These calculated values have been blurred a little, so none is exact.

For the binding energy (positive if they attract) (Ba_Hf(0) + N_O(+4) → Ba_Hf–N_O(+4)) for a defect pair of a N-for-O substitution and a Ba-for-Hf substitution in monoclinic hafnium oxide (No. 14) (remark: Ba_Hf–N_O(+4) may not be converged; the host may rearrange around Ba_Hf–N_O(+4); the host may rearrange around Ba_Hf(0)), the approximate r2SCAN value is 2.3 eV.
We report the approximate r2SCAN migration barrier (in all three dimensions) for diffusion of O-site S via O vacancies in magnesium oxide (q=+2) as 2.41 eV.
Note on Pt with Ni in solid solution (400 K): segregation energy at the deepest site with approximate r2SCAN is -0.49 eV.
The value we adopt for the approximate r2SCAN+rVV10 unrelaxed work of separation of monolayer BiOI in contact with HfSiS is 0.3 J/m².
Within the approximate r2SCAN+rVV10 with HSE06 band edges approximation, the hole barrier from the lower sheet into the upper for PtTe2 on PdSe2 (remark: this method failed a lab check: barrier for holes) takes the value about -0.53 eV.
In the case of a Σ9(114) grain boundary in W (structure 2) with Cl at both interstitial site 2 and the spacious substitutional site, the segregation energy per defect from approximate HSE06 (Ansatz, on a learned potential's structure, coarse mesh) is -2.96 eV.
For a defect pair of a Ga-for-Al substitution and a C-for-Al substitution in corundum (alumina) (remark: C_Al–Ga_Al(-1) has rearranged away from the named sites), we find the approximate r2SCAN metastable transition level above valence band (0/-1) to be about 3.74 eV.
The entry for C on O's site next to interstitial H in HfO2 (Pca21) (remark: the host may rearrange around C_O–H_i(+7); C_O–H_i(+7) may not be converged; the host may rearrange around C_O(+6); C_O(+6) may not be converged) records the approximate r2SCAN binding energy (positive if they attract) (C_O(+6) + H_i(+1) → C_O–H_i(+7)) as about -1.0 eV.
Modelling N in place of Ge or Si at the interface of Ge on Si(110) (1.59×10¹⁴ per cm²) (remark: another sort of site lies lower) with approximate r2SCAN, one finds that the partition energy (inside Ge less inside Si) is 0.36 eV.
